Rough figures, taken from calculations and perturbed at random.

For the Hf-Na pair (Hf$_{\mathrm{Si}}$–Na$_{\mathrm{i}}$) in alpha-quartz SiO$_2$, the binding energy (positive if they attract) (between neutral defects) at the approximate HSE06 level of theory is about 0.59 eV.
The approximate HSE06 functional places the binding energy (positive if they attract) (between neutral defects) for the Sb-H pair (Sb$_{\mathrm{Si}}$–H$_{\mathrm{i}}$) in zinc-blende Si$_{0.5}$Ge$_{0.5}$ (F$\bar{4}$3m, No. 216, ordered arrangement of the alloy atoms) (remark: Sb_Si–H_i(0) can rearrange into a lower defect; Sb_Si–H_i can rearrange into a lower defect) at 1.71 eV.
Within the approximate HSE06 approximation, the binding energy (positive if they attract) (between neutral defects) for Hf on Si's site next to P on Si's site in β-Si3N4 (P63/m) takes the value about 1.38 eV.
If approximate HSE06 is used for the Li-vacancy pair (Li$_{\mathrm{Zn}}$–Vac$_{\mathrm{Ga}}$) in InGaZnO$_4$ (P2/m, No. 10, ordered arrangement of the alloy atoms) (remark: Li_Zn–v_Ga(0) can rearrange into a lower defect; Li_Zn–v_Ga can rearrange into a lower defect; the host may rearrange around v_Ga(0); v_Ga can rearrange into a lower defect), the resulting binding energy (positive if they attract) (between neutral defects) is 1.03 eV.
Note on Zr on Al's site next to Zr on Al's site in α-Al2O3 (R-3c): binding energy (positive if they attract) (between neutral defects) with approximate HSE06 is 1.38 eV.
According to approximate HSE06, the binding energy (positive if they attract) (between neutral defects) for the C-C pair (C$_{\mathrm{i}}$–C$_{\mathrm{i}}$) in 4H-SiC (P6$_3$mc, No. 186) equals about 5.36 eV.
Here the binding energy (positive if they attract) (between neutral defects) for Be on Ga's site next to a vacancy of In in CuAu-I ordered InGaAs2 (P-4m2, an ordered alloy) (remark: Be_Ga–v_In(0) can rearrange into a lower defect; the host may rearrange around Be_Ga–v_In(0); Be_Ga–v_In can rearrange into a lower defect; v_In can rearrange into a lower defect) is given by approximate HSE06 as about 0.6 eV.
The value we adopt for the approximate HSE06 binding energy (positive if they attract) (between neutral defects) of the La-H pair (La$_{\mathrm{Zr}}$–H$_{\mathrm{i}}$) in ordered Hf$_{0.5}$Zr$_{0.5}$O$_2$ (Pc, No. 7, ordered arrangement of the alloy atoms) is about 4.66 eV.
Result for Si on In's site next to Si on In's site in zinc-blende InP (F-43m), approximate HSE06 level, binding energy (positive if they attract) (between neutral defects): about 0.06 eV.
The approximate HSE06 functional places the binding energy (positive if they attract) (between neutral defects) for the Hf-vacancy pair (Hf$_{\mathrm{Y}}$–Vac$_{\mathrm{O}}$) in cubic Y$_2$O$_3$ at -0.05 eV.
The entry for the C-O pair (C$_{\mathrm{Si}}$–O$_{\mathrm{C}}$) in beta-SiC records the approximate HSE06 binding energy (positive if they attract) (between neutral defects) as 2.64 eV.
For the Ge-Zr pair (Ge$_{\mathrm{Al}}$–Zr$_{\mathrm{Al}}$) in AlN, approximate HSE06 gives the binding energy (positive if they attract) (between neutral defects) as 1.05 eV.
If you need the binding energy (positive if they attract) (between neutral defects) for the C-vacancy pair (C$_{\mathrm{B}}$–Vac$_{\mathrm{N}}$) in c-BN (remark: C_B–v_N can rearrange into a lower defect; v_N can rearrange into a lower defect), approximate HSE06 gives about 3.94 eV.
Entry for C on Si's site next to Ga on Si's site in α-quartz SiO2 (P3221): approximate HSE06 binding energy (positive if they attract) (between neutral defects) = about 1.0 eV.
